Output of a DFT surrogate for possibly hypothetical materials (not first-principles results).

formula	space group	case	theory	remark	result
AlAs$_{1-x}$Sb$_{x}$ (x = 0.375)–Zn$_{0.125}$Cd$_{0.5625}$Mg$_{0.3125}$S$_{0.5}$Se$_{0.5}$ heterointerface grown on GaP(001)	-	-	ML-HSE06 + spin-orbit coupling	this method failed a lab check	electron barrier from the first layer into the second -0.1 eV
Ir1 Rh1 Sc1 Ti1	F$\bar{4}$3m	-	ML-r2SCAN	-	estimated band gap 0.0 eV
Ag1 Ga2 Si2 Sn1 Zn2	Cmcm	-	ML-r2SCAN	-	bulk modulus 73 GPa
GaSb/a-Nb$_{0.8}$Ti$_{0.2}$O$_{1.46}$N$_{0.63}$ interface	-	-	ML-r2SCAN with hybrid band edges	a learned potential made the glass; this method failed a lab check	electron barrier 0.4 eV
B1 Sb3 Ti5	P6$_{3}$/mcm	-	ML-r2SCAN	-	phonon-limited resistivity at 300 K 65 μΩ cm
In$_{0.5}$Al$_{0.5}$As$_{0.8125}$P$_{0.1875}$–GaP$_{1-x}$Sb$_{x}$ (x = 0.5) heterointerface grown on InP(001)	-	-	ML-HSE06 + spin-orbit coupling	this method failed a lab check	hole barrier from the first layer into the second -0.6 eV
In$_{0.375}$Ga$_{0.625}$As$_{0.8125}$Sb$_{0.1875}$–In$_{0.75}$Ga$_{0.25}$As$_{0.8125}$P$_{0.1875}$ heterointerface grown on GaSb(001)	-	-	ML-HSE06 + spin-orbit coupling	this method failed a lab check	hole barrier from the first layer into the second 0.3 eV
Ho(HfO3)Cl	Pnma	-	ML-r2SCAN	-	static dielectric constant 13
amorphous Tm0.7Al0.3O1.29N0.14 on Ge7Sn	-	-	ML-r2SCAN with hybrid band edges	a learned potential made the glass; this method failed a lab check; 4f levels left out	electron barrier 3.0 eV
Al$_{x}$Ga$_{1-x}$Sb (x = 0.1875)–In$_{0.6875}$Ga$_{0.3125}$As$_{0.5}$Sb$_{0.5}$ heterointerface grown on GaSb(001)	-	-	ML-HSE06 + spin-orbit coupling	this method failed a lab check	hole barrier from the first layer into the second 0.1 eV
graphite contact to 1L-SnO	-	-	ML-r2SCAN+rVV10 with HSE06 band edges	this method failed a lab check	electron barrier 2.4 eV
Hf3 Mg2 Ni1 Rh2 Si1	Amm2	-	ML-r2SCAN	-	plasma frequency 3.2 eV
Ca1 In2 O5	R$\bar{3}$m	(11$\bar{2}$0) surface	ML-r2SCAN	-	ionization energy 5.3 eV
amorphous Ta58Sc22Si17Al3 oxynitride with 32% N	-	-	ML-r2SCAN	a learned potential made the glass	static dielectric constant 19
C$_{3}$H$_{3}$O$_{2}$Br$_{4}$F	P$\bar{1}$	-	ML-r2SCAN+rVV10	-	hole mass 5 m_e
In1 Pd2 Ru4 Y4 Zn6	Cmmm	-	ML-PBEsol	-	phonon-limited resistivity at 300 K 37 μΩ cm
BeTe(001) covered by Pt$_{2}$Sn$_{3}$	-	-	ML-r2SCAN with HSE06 band edges	this method failed a lab check	electron barrier 1.8 eV
a-Hf$_{0.77}$Si$_{0.23}$ON$_{0.667}$	-	-	ML-r2SCAN+rVV10	a learned potential made the glass	Young's modulus 154 GPa
Ga2 Ir2 N5 Nb6	P2$_{1}$/c	(10$\bar{1}$) surface	ML-RPBE	-	adsorption energy of CO by RPBE -1.5 eV
Ba12 In1 Pt5	C2/m	(001) surface	ML-r2SCAN	-	work function 2.5 eV
amorphous P59Mg23Ti18 oxide	-	-	ML-r2SCAN	a learned potential made the glass	static dielectric constant 8
La2 N3 Zr1	I4/mmm	-	ML-r2SCAN	-	shear modulus 84 GPa
Ga6Co2Ag	P-3m1	-	ML-r2SCAN	-	estimated band gap 0.0 eV
cubic TiCoSb(110)/cubic BAs(110) heterojunction	-	-	ML-r2SCAN+rVV10 with HSE06 band edges	-	valence offset (film less substrate) -0.5 eV